Surrogate-model predictions

## PdTe (10-10) [P63/mmc]/HgIn (01-12) [R-3m] interface
ML-r2SCAN+rVV10 results
work of separation: 1.12 J/m2

## Th (100) [Fm-3m]/BaSnO3 (100) [Pm-3m] interface
ML-r2SCAN+rVV10 results
remark: this method failed a lab check: work of separation
work of separation: 3.08 J/m2

## InAs (111)A [F-43m]/MgB4 (100) [Pnma] interface
ML-r2SCAN+rVV10 results
work of separation: 0.77 J/m2

## LuIr2 (110) [Fd-3m]/Nb5Te4 (100) [I4/m] interface
ML-r2SCAN+rVV10 results
work of separation: 1.65 J/m2

## Fm-3m AgCl(100) on I-4 Cu2ZnSnS4(100)
ML-r2SCAN+rVV10 results
work of separation: 0.66 J/m2

## MoSi2 (101) [I4/mmm]/Ti5Si3 (10-11) [P63/mcm] interface
ML-r2SCAN+rVV10 results
work of separation: 3.72 J/m2

## Fdd2 Sr3As4(110) on I-4 ZnIn2Se4(100)
ML-r2SCAN+rVV10 results
work of separation: 0.94 J/m2

## Ir3Si (001) [I4/mcm]/RbAlF4 (001) [P4/mbm] interface
ML-r2SCAN+rVV10 results
remark: this method failed a lab check: work of separation
work of separation: 0.3 J/m2

## La2O2S (0001) [P-3m1]/LaNbO4 (110) [C2/c] interface
ML-r2SCAN+rVV10 results
work of separation: 0.9 J/m2

## TiN (100) [Fm-3m]/SrMg (110) [Pm-3m] interface
ML-r2SCAN+rVV10 results
work of separation: 1.24 J/m2

## CoGe2 (110) [Cmce]/WN (10-10) [P-6m2] interface
ML-r2SCAN+rVV10 results
work of separation: 1.77 J/m2

## P63/mmc Tb(0001) on F-43m SiC(100)
ML-r2SCAN+rVV10 results
remark: this method failed a lab check: work of separation
work of separation: 5.08 J/m2

## P63/mmc C(0001) on P-6m2 WC(11-20)
ML-r2SCAN+rVV10 results
work of separation: 0.86 J/m2

## YPd3 (100) [Pm-3m]/PbTe (100) [Fm-3m] interface
ML-r2SCAN+rVV10 results
remark: this method failed a lab check: work of separation
work of separation: 1.81 J/m2

## Dy (0001) [P63/mmc]/ZrO2 (110) [Fm-3m] interface
ML-r2SCAN+rVV10 results
remark: this method failed a lab check: work of separation
work of separation: 2.13 J/m2

## Be (0001) deposited on β-gallia-type Ga2O3 (010)
ML-r2SCAN+rVV10 results
remark: this method failed a lab check: a work of adhesion's change between two substrates
work of separation: 2.29 J/m2